Properties predicted by machine learning for known or invented materials (not simulated directly)

formula  symmetry  system  functional  Wigner coherence term as a percentage of total κ$_{L}$
Sc2GeO5  Cmc21  at 300 K  ML-r²SCAN  4.8
triclinic Ti$_{2}$Fe(PO$_{4}$)$_{2}$  #2  evaluated at temperature T = 300 K  ML-r2SCAN+U  6.6
monoclinic Cu$_{2}$CdSiTeS$_{3}$  #8  evaluated at temperature T = 300 K  ML-r²SCAN  3.0
tetragonal NaCdCl$_{3}$  #139  evaluated at temperature T = 300 K  ML-r2SCAN+rVV10  26.4
CW2O8  C2/c  at 300 K  ML-r²SCAN  5.6
orthorhombic CsAgUSe$_{3}$  #63  evaluated at temperature T = 300 K  ML-r2SCAN+rVV10  4.8
RuP2  Pnma  at 300 K  ML-r2SCAN+rVV10  0.4
tetragonal CdSiN$_{2}$  #122  evaluated at temperature T = 300 K  ML-r²SCAN  0.9
rhombohedral Lu$_{2}$AlCrO$_{6}$  #146  evaluated at temperature T = 300 K  ML-r2SCAN+U  3.6
monoclinic ThB$_{4}$O$_{8}$  #15  evaluated at temperature T = 300 K  ML-r²SCAN  4.2
rhombohedral Sc$_{6}$TeO$_{12}$  #148  evaluated at temperature T = 300 K  ML-r²SCAN  9.5
orthorhombic BaSrGeO$_{4}$  #19  evaluated at temperature T = 300 K  ML-r2SCAN+rVV10  26.8
Cu6Fe2SnS8  P-4m2  at 300 K  ML-r²SCAN  3.8
monoclinic RaSn(AsO$_{4}$)$_{2}$  #12  evaluated at temperature T = 300 K  ML-r²SCAN  16.0
AgNaZnGeTe4  P1  at 300 K  ML-r2SCAN+rVV10  15.1
triclinic InTa$_{2}$O$_{6}$  #2  evaluated at temperature T = 300 K  ML-r2SCAN+U  11.2
orthorhombic SrIn$_{2}$O$_{4}$  #66  evaluated at temperature T = 300 K  ML-r2SCAN+rVV10  4.7
cubic SrCu$_{3}$Mn$_{4}$O$_{12}$  #204  evaluated at temperature T = 300 K  ML-r2SCAN+U  3.4
monoclinic Mg$_{3}$Nb$_{2}$O$_{8}$  #12  evaluated at temperature T = 300 K  ML-r²SCAN  4.1
orthorhombic BaMg$_{4}$S$_{5}$  #71  evaluated at temperature T = 300 K  ML-r2SCAN+rVV10  15.2
orthorhombic Lu$_{2}$GaSbO$_{7}$  #74  evaluated at temperature T = 300 K  ML-r²SCAN  22.3
orthorhombic La$_{3}$AgSO$_{4}$  #56  evaluated at temperature T = 300 K  ML-r²SCAN  15.7
monoclinic Ca$_{2}$(BO$_{3}$)Br  #14  evaluated at temperature T = 300 K  ML-r²SCAN  9.8